Learned estimates of DFT results for materials that may not exist (not simulated directly):

With ML-r2SCAN+rVV10, we obtain for Hf0.53Al0.23Sr0.24O1.65 glass (remark: a learned potential made the glass) a Young's modulus of 111 GPa.

Calculations on vacancy-mediated Sr self-diffusion in ZrSrO3 (Imma) (ion charge: 2, path: the easiest) with ML-r2SCAN on a learned potential's paths yield a migration energy ΔEm of 3.28 eV.

With ML-r2SCAN+rVV10, we obtain for Si-B glass (8 at.% B, balance Si, 2.456 g/cc) (remark: a learned potential made the glass) an energy of formation of 0.29 eV/atom.

With ML-r2SCAN+U, we obtain for CuAsF5 (C2/c) an estimated E_gap of 2.88 eV.

Calculations on the CuPd(110)–PbO(001) (litharge structure) interface with ML-r2SCAN+rVV10 (remark: this method failed a lab check) yield an interfacial work of separation of 1.07 J/m^2.

Calculations on La2ScSnC (P4/mmm) with ML-r²SCAN yield a bulk modulus of 75 GPa.

With an ML model of a dielectric-dependent hybrid with spin–orbit coupling, we obtain for the interface of Y0.5Bi0.5ScO3 with Ba0.5Sr0.5HfO3, coherently strained to (001)-oriented BaZr0.75Sn0.25O3 (remark: this method failed a lab check) a band offset VBM(Y0.5Bi0.5ScO3) − VBM(Ba0.5Sr0.5HfO3) of 1.05 eV.

With ML-r2SCAN with HSE06 band edges, we obtain for Mg replacing Al in AlLi5O4 (Pbca) (at the defect's most favorable μ limit) (remark: further charges may be stable) a midgap formation energy of 0.23 eV.

With ML-r²SCAN, we obtain for HfRb2Se3 (Cm) a shear elastic modulus of 10.9 GPa.

With ML-r2SCAN+rVV10, we obtain for the (011) surface plane of Cu3LiTe2Br12 (Ima2) a surface formation energy of 0.18 J/m^2.

With ML-r2SCAN+rVV10, we obtain for Nb0.5La0.35Ti0.15O2.07 glass (remark: a learned potential made the glass) a Young's modulus of 81 GPa.

Calculations on Ga replacing Cu in SnCoNiCuS4 (Pc) with ML-HSE (remark: further charges may be stable) yield a charge-state transition level (0/-) referenced to the VBM of 1.36 eV.

With ML-r2SCAN with HSE06's shift, we obtain for amorphous Al80Ge12Ta8 oxide (remark: a learned potential made the glass; this method failed a lab check) an estimated Tauc optical gap of 5.18 eV.

Calculations on Be2Sr15Na7Cs7P16 (P3) with ML-r²SCAN yield an estimated E_gap of 1.35 eV.

With ML-r2SCAN+rVV10, we obtain for MnGeBr4 (C2/m) a hole eff. mass of 1.30 m_0.

Calculations on amorphous Si1O1.71N0.19 on SiGe3 with ML-r2SCAN with hybrid band edges (remark: a learned potential made the glass; this method failed a lab check) yield an electron injection barrier of 3.78 eV.